Estimated by a model fitted to DFT

Crystal; Theory; Remark; Result
Be(0001)–SiO2(101) (α-cristobalite structure) interface; ML-estimated r2SCAN+rVV10; this method failed a lab check: a work of adhesion's change between two substrates; interfacial cleavage energy 0.27 J/m²
MoP(10-11) (P-6m2)/InOF(101) (Fddd) interface; ML-estimated r2SCAN+rVV10; this method failed a lab check: work of separation; work of separation (WoS) 1.63 J/m²
Ir(111) (Fm-3m)/Zr2Se(100) (Pnnm) interface; ML-estimated r2SCAN+rVV10; -; work of separation (WoS) 3.28 J/m²
Fe3Al2Si4(001) (Cmcm)/NaAlF4(010) (Cmcm) interface; ML-estimated r2SCAN+rVV10; this method failed a lab check: work of separation; work of separation (WoS) 0.43 J/m²
Hf5Al3N(10-11) (P63/mcm)/NbPd3(101) (I4/mmm) interface; ML-estimated r2SCAN+rVV10; -; work of separation (WoS) 4.7 J/m²
Fe(110) (Im-3m)/Cu3Ge(100) (Pmmn) interface; ML-estimated r2SCAN+rVV10; -; work of separation (WoS) 3.76 J/m²
Al(001)–LiCl(001) (rock salt type) interface; ML-estimated r2SCAN+rVV10; this method failed a lab check: a work of adhesion's change between two substrates; interfacial cleavage energy 0.24 J/m²
Pt(110) (Fm-3m)/Ba2PdF6(100) (Cmce) interface; ML-estimated r2SCAN+rVV10; this method failed a lab check: work of separation; work of separation (WoS) 0.97 J/m²
HoTl(111) (Pm-3m)/PrCd(111) (Pm-3m) interface; ML-estimated r2SCAN+rVV10; -; work of separation (WoS) 2.43 J/m²
Fd-3m HfMo2(100) on Pm-3m Sr3SnO(100); ML-estimated r2SCAN+rVV10; -; work of separation (WoS) 2.67 J/m²
Pnma CoB(110) on Pnma SnS(100); ML-estimated r2SCAN+rVV10; this method failed a lab check: work of separation; work of separation (WoS) 1.35 J/m²
CuRhO2(01-12) (R-3m)/KZnF3(110) (Pm-3m) interface; ML-estimated r2SCAN+rVV10; -; work of separation (WoS) 1.19 J/m²
CrB4(001) (Pnnm)/B13C2(0001) (R-3m) interface; ML-estimated r2SCAN+rVV10; -; work of separation (WoS) 4.27 J/m²
Hf2Ge(112) (I4/mcm)/PrH2(111) (Fm-3m) interface; ML-estimated r2SCAN+rVV10; -; work of separation (WoS) 1.99 J/m²
Nb3Pt(110) (Pm-3n)/ScPtSb(110) (F-43m) interface; ML-estimated r2SCAN+rVV10; this method failed a lab check: work of separation; work of separation (WoS) 2.97 J/m²
CuAu(101) (P4/mmm)/Ta5B6(010) (Cmmm) interface; ML-estimated r2SCAN+rVV10; -; work of separation (WoS) 3.73 J/m²
R-3 Mo3Te4(10-11) on Pnma Ni2Si(100); ML-estimated r2SCAN+rVV10; -; work of separation (WoS) 1.89 J/m²
Pd3S(111) (Cmcm)/Ti(0001) (P63/mmc) interface; ML-estimated r2SCAN+rVV10; -; work of separation (WoS) 4.78 J/m²
RuAl(110) (Pm-3m)/DyH2(110) (Fm-3m) interface; ML-estimated r2SCAN+rVV10; -; work of separation (WoS) 2.39 J/m²
P63/mmc Ti3Al(10-10) on Fm-3m SnTe(100); ML-estimated r2SCAN+rVV10; this method failed a lab check: work of separation; work of separation (WoS) 2.38 J/m²
ScRh3(111) (Pm-3m)/RhSi(111) (P213) interface; ML-estimated r2SCAN+rVV10; -; work of separation (WoS) 3.98 J/m²
Fm-3m VN(100) on I4/mcm W2B(001); ML-estimated r2SCAN+rVV10; -; work of separation (WoS) 4.1 J/m²
Hf(10-10) (P63/mmc)/La2O2S(0001) (P-3m1) interface; ML-estimated r2SCAN+rVV10; this method failed a lab check: work of separation; work of separation (WoS) 1.89 J/m²
Ti6Ge5(110) (Ibam)/Ti5Al2C3(0001) (R-3m) interface; ML-estimated r2SCAN+rVV10; -; work of separation (WoS) 4.06 J/m²